formula	theory	remark	Φ_Bn [eV]
Fm-3m NbN(100) on Pnma NaMgF3(010)	ML-r2SCAN+rVV10 with HSE06 band edges	this method failed a lab check	2.12
hexagonal HfB2(10-11)/rhombohedral NaNO3(11-20) interface	ML-r2SCAN+rVV10 with HSE06 band edges	this method failed a lab check	1.24
tetragonal HfH2(112)/orthorhombic BiInO3(010) interface	ML-r2SCAN+rVV10 with HSE06 band edges	this method failed a lab check	1.34
tetragonal CoPt(001)/cubic Bi4Si3O12(100) interface, fit 4	ML-r2SCAN+rVV10 with HSE06 band edges	this method failed a lab check	2.35
cubic RhSi(100)/monoclinic La2SiO5(010) interface	ML-r2SCAN+rVV10 with HSE06 band edges	this method failed a lab check	2.50
hexagonal MoP(10-10)/monoclinic La2Si2O7(001) interface	ML-r2SCAN+rVV10 with HSE06 band edges	this method failed a lab check	3.49
rhombohedral NiS(11-20)/cubic BaO(100) interface	ML-r2SCAN+rVV10 with HSE06 band edges	this method failed a lab check	2.40
Fm-3m Al(111) on Pnma LaInO3(100)	ML-r2SCAN+rVV10 with HSE06 band edges	this method failed a lab check	0.76